None of the values below was calculated or measured; each is a machine-learned estimate of what the named method would yield. Some random noise has been added.

Checked the ML-predicted r2SCAN dopant segregation energy (positive if the dopant prefers the semiconductor interior to every interface site) for the Zn-on-Si substitution at an interface site in the Ir (fcc)/Si(001) stack (remark: an idealized interface) and got -2.0 eV.
Note that the ML-predicted r2SCAN interfacial dopant segregation energy for the Ta/Si(110) interface with the Ge_Si substitutional defect (remark: an idealized interface) is -0.16 eV.
Going by ML-predicted r2SCAN, the bulk-to-interface transfer energy (dopant energy at the best interface site minus that in the semiconductor) for a single Li interstitial at the plane of contact between ErAu and SiGe(110) (remark: an idealized interface) should be -0.40 eV.
The predicted segregation energy (negative when the best interface site is more stable than a site inside the semiconductor) for interstitial Cl at the boundary between Si(001) and a film of amorphous Zr0.9Al0.1O1.95 (remark: an idealized interface; a learned potential made the glass), using ML-predicted r2SCAN, is -5.3 eV.
[ML-predicted r2SCAN] The interface segregation energy (referenced to the dopant inside the semiconductor, negative if the best interface site attracts it) for the B interstitial at the buried interface of Mg-covered Si(110) (remark: an idealized interface) is about -3.0 eV.
Using ML-predicted r2SCAN, we find that the interface segregation energy for a single Sn atom replacing Si at the plane of contact between GdSi and Si(110) (remark: an idealized interface) is -1.1 eV.
The table lists the ML-predicted r2SCAN interfacial segregation energy for Be at a site normally held by Si placed at the ScAg-on-Si(110) interface (remark: an idealized interface) as about -2.1 eV.
Evaluating the segregation energy (dopant energy at the best interface site minus that inside the semiconductor) for Ge substituting for Si at the junction of Mo3Ga and Si(110) (remark: an idealized interface) with ML-predicted r2SCAN gives 0.09 eV.
The ML-predicted r2SCAN result for the interface segregation energy (referenced to the dopant inside the semiconductor, negative if the best interface site attracts it) of Se at a site normally held by Si where RhIn meets Si(001) (remark: an idealized interface) is about -1.9 eV.
The segregation energy (final minus initial energy as the dopant leaves the semiconductor interior for the best interface site) that ML-predicted r2SCAN assigns to the H_i defect at the buried interface of TaC-covered Si(110) (remark: an idealized interface) is -1.61 eV.
